Neural-network predictions for materials that may not exist.

Ce2C4O11Cl2 (space group P63, #173); ML-r2SCAN; estimated energy gap: 1.01 eV
Cu2CdSnSe2S2 (space group Fmm2, #42), Sb-on-Sn substitution, growth conditions giving the lowest defect formation energy; ML-r²SCAN with HSE06 band edges (remark: further charges may be stable); midgap formation energy: 0.73 eV
BaPt4Ge12 (space group Im-3, #204), migration of the Ge interstitial, path: the easiest; ML-r²SCAN on a learned potential's paths; activation barrier for hopping: 0.48 eV
non-crystalline hafnium-silver-tellurium (35 at.% Hf, 34 at.% Ag and 31 at.% Te); ML-r²SCAN+rVV10 (remark: a learned potential made the glass); ρ: 10.07 g/cm³
amorphous Al2O3 covered by crystalline Sc; ML-r2SCAN (remark: a learned potential made the glass); unrelaxed work of separation: 4.69 J m-2
BaPbS2(31-1) surface (space group C2/m, #12); ML-r²SCAN+rVV10; surface energy γ: 0.39 J m-2
Hf2MoO7(100) surface (space group Pbcn, #60), from the bulk band edges; ML-r2SCAN; VBM depth below vacuum: 8.07 eV
interface between InP3 and 3C-SiC(100); ML-r2SCAN; interfacial energy σ: 1.60 J m-2
Mg2NbAlRu2 (space group P63mc), Ru and Nb on each other's sites, charge: 0; ML-r2SCAN; total energy change on exchanging the positions of two nearby atoms: 0.97 eV
I4/mmm Hf3Te2(001) on Fm-3m NaCl(100), fit 3; ML-r²SCAN+rVV10 (remark: this method failed a lab check); work of separation per unit area: 0.25 J m-2
Sb(0001) on β-YF3-type YF3(010); ML-r²SCAN+rVV10 with HSE06 band edges; n-type barrier height: 3.97 eV
interface between Zr3Ir and H-terminated diamond(100); ML-r²SCAN with HSE06 band edges (remark: this method failed a lab check); n-type barrier height: 4.10 eV
SiO2(001) [P41212]/antifluorite Na2Te(111) stack; ML-r²SCAN+rVV10 with HSE06 band edges; valence band offset (SiO2 relative to Na2Te): -3.92 eV
tetragonal Ni2B(110) contact to half-Heusler NbFeSb(110); ML-r²SCAN+rVV10 with HSE06 band edges (remark: this method failed a lab check); n-type barrier height: 0.58 eV
Ag2ZnGeTe4 (space group Pc, #7); ML-r2SCAN; elastic shear modulus: 16.4 GPa
Sc3Zr(101) surface (space group Imm2, #44); ML-r2SCAN; work function: 3.40 eV
K2SrP4O12 (space group I-4); ML-r2SCAN; ε∞: 2.35
phosphorene monolayer contacted by Tl(10-10); ML-r²SCAN+rVV10; unrelaxed work of separation W_sep: 0.48 J m-2
ScNiGa3(111) surface (space group Pm-3m, #221); ML-r²SCAN+rVV10; surface energy γ: 1.50 J m-2
La2O3 (space group Ia-3, #206), La vacancy (V_{La}) diffusion, ion charge: 3, path: the easiest; ML-r²SCAN on a learned potential's paths; activation barrier for hopping: 2.15 eV
TaSb (space group P-6m2, #187), migration of the Sb interstitial, path: the easiest; ML-r²SCAN on a learned potential's paths; activation barrier for hopping: 0.78 eV
non-crystalline Si20.7Al13.8Mg1.8O63.8; ML-r2SCAN (remark: a learned potential made the glass); estimated energy gap including band tails: 4.59 eV
MoSe2 monolayer contacted by Cu3Au(111); ML-r²SCAN+rVV10 with HSE06 band edges (remark: this method failed a lab check); n-type barrier height: 0.63 eV
Sr6AlTc2O12 (space group P-1); ML-r2SCAN; E_form: -2.78 eV per atom
hexagonal LaGa2(10-12)/tetragonal BaSrTi2O6(110) [perovskite (100)] interface; ML-r²SCAN+rVV10 (remark: this method failed a lab check); work of separation per unit area: 2.28 J m-2
NiPb(001) surface (space group I41/amd, #141); ML-r2SCAN; work function: 3.96 eV
TeS2 (space group P1, #1); ML-r²SCAN+rVV10; mh*: 0.82 m_0
ordered Ba0.125Sr0.875Be2P2 (space group I4/mmm, #139); ML-r2SCAN; κL (avg., isotopically pure, 300 K, r2SCAN-BTE): 5.3 W/mK
K5Li2EuF10 (space group Pnma, #62); ML-r2SCAN; incompressibility: 41.4 GPa
SrCa2Cu9Si12O36 (space group R-3, #148); ML-r2SCAN; mh*: 17.5 m_0
ordered In0.875Ga0.125Sb (space group F-43m, #216); ML-r²SCAN+rVV10; elastic shear modulus: 23.3 GPa
MoCu2 (space group Immm, #71); ML-LDA; elastic shear modulus: 93 GPa